Machine-learning estimates, not calculations

According to estimated HSE06, Ga on C's site next to S on C's site in C [Fd-3m] has a pair binding energy (positive = bound) for Ga_C′ + S_C^{×} -> (Ga_C-S_C)′ of 0.54 eV.

At the estimated HSE06 level, the complex formed by a Ni interstitial defect and a Mo atom occupying a Ti lattice site in tetragonal O3SrTi shows a pair binding energy (positive = bound) for Mo_Ti^{×} + Ni_i^{×} -> (Mo_Ti-Ni_i)^{×} of 0.14 eV.

According to ML-HSE06, the complex formed by a Ta atom occupying a Hf lattice site and an As atom occupying a Zr lattice site in ordered Hf0.5Zr0.5O2 [Pc] (an ordered alloy) has a pair binding energy (positive = bound) for neutral pair from neutral constituents of 1.9 eV.

According to ML-estimated HSE06, the complex formed by a Ga interstitial and a Nb atom occupying a Ga lattice site in beta-Ga2O3 has a pair binding energy (positive = bound) for Nb_Ga^{×} + Ga_i^{•••} -> (Nb_Ga-Ga_i)^{•••} of 0.75 eV.

According to ML-HSE06, the complex formed by a Br atom occupying an O lattice site and a Ba atom occupying a Hf lattice site in baddeleyite-type HfO2 has a pair binding energy (positive = bound) for Fermi energy at the conduction band edge of 0.73 eV.

According to ML-estimated HSE06, the complex formed by a Zr atom occupying an Al lattice site and a Nb atom occupying an Al lattice site in α-Al2O3 [R-3c] has a pair binding energy (positive = bound) for Nb_Al′′ + Zr_Al′ -> (Nb_Al-Zr_Al)′′′ of 1.41 eV.

At the ML-estimated HSE06 level, the complex formed by a substitutional S atom and a substitutional P atom in Ge shows a pair binding energy (positive = bound) for Fermi energy at the conduction band edge of 0.94 eV.

According to ML-estimated HSE06, the complex formed by a Ta atom occupying a Zr lattice site and an In atom occupying a Zr lattice site in baddeleyite (O2Zr) has a pair binding energy (positive = bound) for In_Zr′ + Ta_Zr^{•} -> (In_Zr-Ta_Zr)^{×} of 0.28 eV.

According to ML-HSE06, the complex formed by a Ti atom occupying a Ga lattice site and a Ge atom occupying a Ga lattice site in gallium nitride GaN has a pair binding energy (positive = bound) for neutral pair from neutral constituents of 0.04 eV.

According to estimated HSE06, Cd on Ga's site next to Ga on As's site in zinc-blende GaAs [F-43m] has a pair binding energy (positive = bound) for Cd_Ga′ + Ga_As^{•} -> (Cd_Ga-Ga_As)^{×} of 0.85 eV.

At the ML-HSE06 level, the complex formed by a H interstitial defect and a Zr atom occupying a Ti lattice site in anatase O2Ti [I41/amd] shows a pair binding energy (positive = bound) for Fermi energy at the conduction band edge of -0.09 eV.

At the estimated HSE06 level, the complex formed by a vanadium interstitial defect and an O-site vacancy in low quartz (O2Si) shows a pair binding energy (positive = bound) for V_O^{••} + vanadium_i^{••} -> (V_O-vanadium_i)^{••••} of -2.09 eV.